Approximate values from a learned model for materials that may not exist:

1. cubic K2PtCl6(100)/bcc W(100): ML-r2SCAN+rVV10 (remark: this method failed a lab check) work of separation 1.2 J/m2
2. cubic TaC(100)/orthorhombic ZrTe5(010): ML-r2SCAN+rVV10 (remark: this method failed a lab check) work of separation 0.6 J/m2
3. hexagonal MgB2(0001)/hexagonal La(0001): ML-r2SCAN+rVV10 (remark: this method failed a lab check) work of separation 4.7 J/m2
4. hexagonal TaSi2(10-10)/trigonal SrZn2As2(0001): ML-r2SCAN+rVV10 (remark: this method failed a lab check) work of separation 1.9 J/m2
5. orthorhombic Sb2Se3(101)/tetragonal Cr5B3(001): ML-r2SCAN+rVV10 (remark: this method failed a lab check) work of separation 3.3 J/m2
6. R-3m Sb(01-15) on Ibam SiSe2(110): ML-r2SCAN+rVV10 (remark: this method failed a lab check) work of separation 0.2 J/m2
7. Pm-3m SrHg(111) on F-43m GaP(100): ML-r2SCAN+rVV10 (remark: this method failed a lab check) work of separation 1.7 J/m2
8. hexagonal WS2(0001)/C15 MgCu2(110): ML-r2SCAN+rVV10 (remark: this method failed a lab check) work of separation 0.9 J/m2
9. rhombohedral Al2O3(01-12)/tetragonal YPO4(110): ML-r2SCAN+rVV10 (remark: this method failed a lab check) work of separation 1.2 J/m2
10. tetragonal InGaSb2(100) [zincblende (110)]/C15 MgCu2(111): ML-r2SCAN+rVV10 (remark: this method failed a lab check) work of separation 1.8 J/m2
11. trigonal Mg3Nb6O11(01-12)/cubic Si(110): ML-r2SCAN+rVV10 (remark: this method failed a lab check) work of separation 2.0 J/m2
12. P63/mmc Hf3Al3C5(0001) on P21/m HfS3(001): ML-r2SCAN+rVV10 (remark: this method failed a lab check) work of separation 2.2 J/m2
13. F-43m NbFeSb(110) on I4/mmm Ba2PbO4(001): ML-r2SCAN+rVV10 (remark: this method failed a lab check) work of separation 2.1 J/m2
14. cubic ScS(100)/tetragonal WSi2(001): ML-r2SCAN+rVV10 (remark: this method failed a lab check) work of separation 1.8 J/m2
15. P4mm BaTiO3(100) on I-42d CuInSe2(110): ML-r2SCAN+rVV10 (remark: this method failed a lab check) work of separation 0.7 J/m2
16. SiO2(100) [P41212]/monoclinic LaNbO4(010): ML-r2SCAN+rVV10 (remark: this method failed a lab check) work of separation 2.4 J/m2
17. cubic HfN(100)/rhombohedral Sb2Te3(0001), lattice match 2: ML-r2SCAN+rVV10 (remark: this method failed a lab check) work of separation 1.1 J/m2
18. tetragonal NbPd3(112)/trigonal SiO2(01-11): ML-r2SCAN+rVV10 (remark: this method failed a lab check) work of separation 1.9 J/m2
19. rhombohedral MgPSe3(0001)/hexagonal TiS2(0001), lattice match 2: ML-r2SCAN+rVV10 (remark: this method failed a lab check) work of separation 0.2 J/m2
20. emplectite BiCuS2(001)/hexagonal MoS2(0001): ML-r2SCAN+rVV10 (remark: this method failed a lab check) work of separation 0.3 J/m2
21. cubic Si(110)/orthorhombic LaYO3(110): ML-r2SCAN+rVV10 (remark: this method failed a lab check) work of separation 1.9 J/m2
22. cubic PtSn2(110)/tetragonal TiAl3(112): ML-r2SCAN+rVV10 (remark: this method failed a lab check) work of separation 2.0 J/m2
23. monoclinic As2Se3(010)/tetragonal Hf3Te2(001): ML-r2SCAN+rVV10 (remark: this method failed a lab check) work of separation 0.3 J/m2
24. hexagonal Pt2B(0001)/HfO2(011) [Pbca]: ML-r2SCAN+rVV10 (remark: this method failed a lab check) work of separation 1.5 J/m2